Predictions of a model fitted to DFT for real and hypothetical materials.

When Nb2Fe (I41/amd) is calculated with ML-r2SCAN (remark: probably metallic, and in good metals electrons carry most of the heat), the minimum lattice thermal conductivity is 0.9 W/(m K).